# Neural-network predictions (not first-principles results)

We ran ML-r2SCAN on ScV2C3 in P63/mcm and found that its predicted bandgap energy is 0.00 eV. When TlAg2InSe4 in I-4 is calculated with ML-r2SCAN+rVV10, the predicted bandgap energy is 0.00 eV. When Mn7Ni2Pd3Au9 in P-3m1 is calculated with ML-r2SCAN, the predicted bandgap energy is 0.00 eV. When TiCo2Al5 in I4/mmm is calculated with ML-r2SCAN, the predicted bandgap energy is 0.00 eV. When Rb2Hf12ScN15 in Amm2 is calculated with ML-r2SCAN, the predicted bandgap energy is 0.00 eV. When LaOsSn2Al4 in P4/mmm is calculated with ML-r2SCAN, the predicted bandgap energy is 0.00 eV. We ran ML-r2SCAN on LaAu2Zn6 in P4/mmm and found that its predicted bandgap energy is 0.00 eV. When Zr2CrCP in Pmn21 is calculated with ML-r2SCAN, the predicted bandgap energy is 0.00 eV. We ran ML-r2SCAN on La2Ni3PtZr4 in P21/c and found that its predicted bandgap energy is 0.00 eV. We ran ML-r2SCAN+rVV10 on BiGa2O5 in Pmc21 and found that its predicted bandgap energy is 0.40 eV. We ran ML-r2SCAN on YAg6Al2 in P4/mmm and found that its predicted bandgap energy is 0.00 eV. We ran ML-r2SCAN on Nb3VO6 in P6322 and found that its predicted bandgap energy is 0.46 eV. When Rb3Bi3NpS8 in R-3m is calculated with ML-r2SCAN+rVV10, the predicted bandgap energy is 1.43 eV. When C8H14Se4 in P-1 is calculated with ML-r2SCAN+rVV10, the predicted bandgap energy is 2.77 eV. We ran ML-r2SCAN on Y2Ru3Ni5 in Ibam and found that its predicted bandgap energy is 0.00 eV. When Dy3Ni3Rh in P63/m is calculated with ML-r2SCAN (remark: 4f levels left out), the predicted bandgap energy is 0.00 eV.